Estimates only: a machine-learned model predicted what each named method would give, and no value below is a calculation or measurement. Some random noise has been added.

Within ML-predicted r2SCAN, the interfacial work of separation (both surfaces relaxed, impurity retained by the one that binds it more strongly) for K(110) on TaN-ended tungsten carbide-type TaN(10-11) with Mn at a dose of 1.4e15 cm^-2 between them (remark: not checked against measurements) comes to 0.9 J/m².
In this work, the impurity-modified work of separation for the Ag(111)/β-YF3-type YF3(111) interface after the addition of Cl at 12.6 atoms per nm² (remark: not checked against measurements) at the ML-predicted r2SCAN level is about 0.0 J/m².
For reference, the ML-predicted r2SCAN work of adhesion (energy per area to part the interface into relaxed surfaces, leaving the impurity where the energy is lower) for a film of Cu(111) on tugarinovite-type MoO2(010) with 2.5e14 C atoms per square centimetre at the interface (remark: not checked against measurements) is 1.19 J/m².
In the ML-predicted r2SCAN+rVV10 description of a film of Ta(110) on NaCl(001) (rock salt structure) with 7.1 atoms of O per square nanometre at the interface (remark: this method failed a lab check: a work of adhesion's change between two substrates), the relaxed film-substrate work of separation is about 0.3 J/m².
In the case of Tl(0001)/CrB-type NbB(111) with N at 0.38 monolayer coverage between film and substrate (remark: not checked against measurements), the separation energy per unit area (after relaxation, impurity kept on the side that minimizes the energy) from ML-predicted r2SCAN is 1.0 J/m2.
ML-predicted r2SCAN+rVV10 predicts the relaxed work of separation for the W(110)/baddeleyite-type HfO2(-111) junction incorporating 1.1e15 C atoms per square centimetre (remark: this method failed a lab check: a work of adhesion's change between two substrates) to be 1.3 J/m2.
The predicted work of separation after relaxation for the Fe(110)/ZrO2(001) (baddeleyite structure) interface with 13.0 atoms of Cl per square nanometre (remark: this method failed a lab check: a work of adhesion's change between two substrates), using ML-predicted r2SCAN+rVV10, is 0.35 J/m².
Note that the ML-predicted r2SCAN+rVV10 work of separation after relaxation for a film of Mo(110) on CaO(110) (rock salt structure) with Cl at a dose of 3.1e14 cm^-2 at the interface (remark: this method failed a lab check: a work of adhesion's change between two substrates) is about 0.7 J/m².
With the ML-predicted r2SCAN+rVV10 functional, the interfacial work of separation (both surfaces relaxed, impurity retained by the one that binds it more strongly) for Pd(111) bonded to rock salt-type BaO(001) with S impurities at 7.0e14 cm⁻² in between (remark: this method failed a lab check: a work of adhesion's change between two substrates) works out to 0.9 J/m2.
Based on ML-predicted r2SCAN, the relaxed separation work for the interface between Co(0001) and PtCoO2(01-12) (delafossite structure) containing an amount of Cl equivalent to 0.23 ML (remark: not checked against measurements) is estimated at about 0.1 J/m2.
Our ML-predicted r2SCAN estimate of the relaxed interfacial work of separation for the NiAl(110)/C40-type VSi2(11-21) stack with B at a dose of 9.5e14 cm^-2 between the layers (remark: not checked against measurements) is 2.5 J/m².
Using ML-predicted r2SCAN, we find that the work of adhesion (energy per area to part the interface into relaxed surfaces, leaving the impurity where the energy is lower) for the Ag(001)/C40-type TaSi2(11-21) interface with 11.3 Cl atoms per square nanometre (remark: not checked against measurements) is about 0.3 J/m2.
